Within ML-r2SCAN+rVV10, CaO(100) (Fm3̄m) on Ta(110) (Im3̄m) (remark: this method failed a lab check) is found to have a work of separation of 1.48 J/m2.
Within ML-r2SCAN+rVV10, HfSe₃(001) (P2₁/m) on BaSrTi₂O₆(100) (I4mm) [perovskite (110)] (remark: this method failed a lab check) is found to have a work of separation of 0.35 J/m2.
Within ML-r2SCAN+rVV10, Rh₂P(111) (Fm3̄m) on W(111) (Im3̄m) (remark: this method failed a lab check) is found to have a work of separation of 4.42 J/m2.
Within ML-r2SCAN+rVV10, Zr(101̄0) (P6₃/mmc) on ZnGa₂O₄(110) (Fd3̄m) (remark: this method failed a lab check) is found to have a work of separation of 3.83 J/m2.
ThIr₅(0001) (P6/mmm) on PtSi(011) (Pnma), fit 4 was studied in ML-r2SCAN+rVV10 (remark: this method failed a lab check), where its work of separation equals 4.26 J/m2.
PdHg(110) (P4/mmm) on InPS₄(100) (I4̄) was studied in ML-r2SCAN+rVV10 (remark: this method failed a lab check), where its work of separation equals 0.72 J/m2.
PbTe(100) (Fm3̄m) on RuGe(100) (P2₁3) was studied in ML-r2SCAN+rVV10 (remark: this method failed a lab check), where its work of separation equals 1.57 J/m2.
R-3m RbDyO2(10-14) on F-43m BP(110), fit 2 was studied in ML-r2SCAN+rVV10 (remark: this method failed a lab check), where its work of separation equals 0.65 J/m2.